Machine-learning estimates, not calculations

monoclinic ZrO2 (space group P21/c), Ge on Zr's site next to P on O's site / surrogate HSE06 (remark: shallow levels aren't counted) / transition level above valence band (+3/-1): 2.74 eV
cubic In₂O₃, F_{O}-Sb_{In} associate / estimated HSE06 / binding energy (positive if they attract) (F_O(+1) + Sb_In(+2) + e⁻ → F_O–Sb_In(+2)): -0.69 eV